Surrogate-model predictions (not first-principles results):

When the (110) surface of La2Cu2O5 in Pbam is calculated with ML-r2SCAN meta-GGA, the estimated band gap energy at the crystal face is 0.37 eV.

When the (10-1) surface of Y2Si2O7 in C2/m is calculated with ML-r2SCAN meta-GGA, the estimated band gap energy at the crystal face is 4.91 eV.

When a (101)-oriented F7SmSn surface in P21/c is calculated with ML-r²SCAN+U (remark: 4f levels left out), the estimated band gap energy at the crystal face is 5.19 eV.

When a (103)-oriented BrCuH7N3O2S9 surface in P-1 is calculated with ML-r²SCAN+rVV10, the estimated band gap energy at the crystal face is 0.88 eV.

When the (210) surface of Cs2KRhF6 in Fm-3m is calculated with ML-r2SCAN meta-GGA, the estimated band gap energy at the crystal face is 1.88 eV.

When a (10-1)-oriented As2O9Pb2Sn4 surface in C2/m is calculated with ML-r2SCAN meta-GGA, the estimated band gap energy at the crystal face is 1.64 eV.

When the (001) surface of CaAlAgSe3 in P21/m is calculated with ML-r²SCAN+rVV10, the estimated band gap energy at the crystal face is 1.08 eV.

We ran ML-r²SCAN+rVV10 on a (100)-oriented Cu3S12SiSr4Y3 surface in P4212 and found that its estimated band gap energy at the crystal face is 1.63 eV.

We ran ML-r2SCAN meta-GGA on a (110)-oriented Ca2O4Ti surface in Fd-3m and found that its estimated band gap energy at the crystal face is 3.24 eV.

We ran ML-r²SCAN+U on a (110)-oriented CoCrO3 surface in Cmcm and found that its estimated band gap energy at the crystal face is 0.94 eV.

When a (100)-oriented HNSn surface in P21/c is calculated with ML-r2SCAN meta-GGA, the estimated band gap energy at the crystal face is 1.27 eV.

When a (010)-oriented AlInS3 surface in Cmc21 is calculated with ML-r²SCAN+rVV10, the estimated band gap energy at the crystal face is 2.41 eV.

We ran ML-r2SCAN meta-GGA on a (010)-oriented LiSSb surface in Pnma and found that its estimated band gap energy at the crystal face is 0.70 eV.

When a (11-1)-oriented S4Sc5Se4 surface in C2/m is calculated with ML-r2SCAN meta-GGA, the estimated band gap energy at the crystal face is 0.77 eV.

When a (101)-oriented CuSScSe surface in P4/nmm is calculated with ML-r2SCAN meta-GGA, the estimated band gap energy at the crystal face is 0.74 eV.

We ran ML-r2SCAN meta-GGA on a (001)-oriented B2Ba2S6Zn surface in C2/m and found that its estimated band gap energy at the crystal face is 1.75 eV.

When a (101)-oriented Ca2Si surface in Pnma is calculated with ML-r2SCAN meta-GGA, the estimated band gap energy at the crystal face is 0.37 eV.

We ran ML-r2SCAN meta-GGA on a (10-1)-oriented Ca2LiN4Re surface in P21/m and found that its estimated band gap energy at the crystal face is 2.30 eV.

We ran ML-r2SCAN meta-GGA on a (10-1)-oriented AgPaS4Tl2 surface in P2/m and found that its estimated band gap energy at the crystal face is 0.66 eV.

When a (101)-oriented Al3As5MgSi surface in C2221 is calculated with ML-r²SCAN+rVV10, the estimated band gap energy at the crystal face is 0.94 eV.

We ran ML-r2SCAN meta-GGA on a (010)-oriented BiIO2Sr surface in Cmcm and found that its estimated band gap energy at the crystal face is 3.34 eV.

We ran ML-r2SCAN meta-GGA on the (001) surface of LaZnBi5O10 in P21/c and found that its estimated band gap energy at the crystal face is 2.44 eV.

We ran ML-r2SCAN meta-GGA on a (114)-oriented ClIn2O4Tb surface in P4/mmm (remark: 4f levels left out) and found that its estimated band gap energy at the crystal face is 1.88 eV.

We ran ML-r²SCAN+U on a (100)-oriented orthorhombic CrO3Pr surface (remark: 4f levels left out) and found that its estimated band gap energy at the crystal face is 2.21 eV.

We ran ML-r2SCAN meta-GGA on a (10-1)-oriented Ga2HfMgO6 surface in P21/c and found that its estimated band gap energy at the crystal face is 3.51 eV.

When a (10-1)-oriented CaGe2HfO7 surface in C2 is calculated with ML-r2SCAN meta-GGA, the estimated band gap energy at the crystal face is 3.77 eV.

We ran ML-r²SCAN+U on a (110)-oriented CrF6V surface in P-1 and found that its estimated band gap energy at the crystal face is 0.84 eV.

We ran ML-r²SCAN+U on the (0001) surface of MgMn2O3 in P-3m1 and found that its estimated band gap energy at the crystal face is 1.36 eV.

We ran ML-r2SCAN meta-GGA on a (110)-oriented N2ZnZr surface in I-42d and found that its estimated band gap energy at the crystal face is 2.00 eV.

When a (001)-oriented AsCd2N3Si2 surface in P21 is calculated with ML-r2SCAN meta-GGA, the estimated band gap energy at the crystal face is 1.14 eV.

We ran ML-r2SCAN meta-GGA on a (10-10)-oriented Mo3O12Rb2S surface in P63 and found that its estimated band gap energy at the crystal face is 2.18 eV.

When the (100) surface of Sr2WO4 in Pbca is calculated with ML-r²SCAN+U, the estimated band gap energy at the crystal face is 1.06 eV.